We used a machine-learned model to estimate what the named method would give for every value below; these are not calculations or measurements. Some random noise has been added.

In the case of Cu(111) in contact with Ti-ended aluminium diboride-type TiB2(0001) across an interface containing 7.0 atoms/nm² of O (remark: not checked against measurements), the relaxed film-substrate work of separation from ML-estimated r2SCAN is 1.56 J/m².
System: Ba occupying one Sn site immediately neighbouring interstitial Co in litharge-type SnO; functional: ML-estimated HSE06; pair stabilization energy (energy saved by combining two neutral defects into a neutral complex): -0.4 eV.
The predicted total binding energy (neutral cluster relative to all its separate neutral parts, positive if bound) for the dopant-decorated vacancy InGaV in Ge (Fd-3m), using ML-estimated HSE06, is 1.9 eV.
Turning to one Cl atom in place of a host O atom as a nearest neighbour of interstitial Pd in ZrSiO4, the ML-estimated HSE06 neutral-state binding energy amounts to 0.80 eV.
Here the work of separation (relaxed, with the impurity staying on whichever surface gives the lower energy) for the Pd(001)-on-rock salt-type TiN(001) interface carrying B at 4.2 atoms per nm² (remark: not checked against measurements) is given by ML-estimated r2SCAN as 1.6 J/m2.
For a single Mo interstitial where Be meets Ge(111) (remark: an idealized interface), the segregation energy (dopant energy at the best interface site minus that inside the semiconductor) expected from ML-estimated r2SCAN is -1.3 eV.
Next is Pd substituting for Si next to one O atom in an interstitial position in Si (Fd-3m) (remark: all defects neutral), where ML-estimated HSE06 puts the defect-defect binding energy at about 0.3 eV.
The ML-estimated r2SCAN value of the dopant segregation energy for the amorphous Al0.9Mg0.1O1.45/SiGe(001) interface with the Cr interstitial (remark: an idealized interface; a learned potential made the glass) is 0.0 eV.
The ML-estimated HSE06 prediction for the pair binding strength (energy by which the neutral pair lies below its separate neutral constituents) of a pair of adjacent defects in monolayer MoSe2 comprising one Co atom in place of a host Mo atom and a single Cr atom replacing Mo is 0.9 eV.
Estimated segregation energy per atom (most stable interface position minus a position inside the semiconductor) for a single N atom replacing Si in the interfacial region of Sr5Si3/SiGe(001) (remark: an idealized interface) (ML-estimated r2SCAN): -3.2 eV.
In ML-estimated HSE06, the binding energy (neutral pair relative to its separate neutral parts, positive if bound) associated with monolayer WSe2 with the F-on-Se substitution sitting right next to one Si atom in place of a host Se atom is 1.3 eV.
When a complex of substitutional P on the Si site and the Ti interstitial at nearest-neighbour separation in silicon is treated with ML-estimated HSE06, the pair binding energy (energy of the isolated neutral defects minus that of the neutral pair) is about 0.46 eV.
Based on ML-estimated r2SCAN, the segregation energy (dopant energy at the best interface site minus that inside the semiconductor) for one Cu atom in an interstitial position at the interface of Si(110) with an overlayer of Mo3Ge (remark: an idealized interface) is estimated at -1.83 eV.
For the interface between Pd(001) and lithiophosphate-type Li3PO4(010) containing N at a coverage of 0.17 ML (remark: this method failed a lab check: a work of adhesion's change between two substrates), we find the ML-estimated r2SCAN+rVV10 relaxed work of separation (impurity left on the energetically preferred surface) to be 0.9 J/m².
The table lists the ML-estimated HSE06 interstitial trapping energy (energy before capture minus energy after, neutral charge states throughout) for Pd at an interstitial site held at the dopant-decorated vacancy N3V in silicon as about 1.6 eV.
System: a film of Sn(100) on zircon-type ZrSiO4(100) with 11.4 atoms/nm² of Cl at the interface (remark: this method failed a lab check: a work of adhesion's change between two substrates); functional: ML-estimated r2SCAN+rVV10; relaxed work of separation (cost per unit area of detaching the film, with the impurity on the more favourable face): 0.3 J/m².
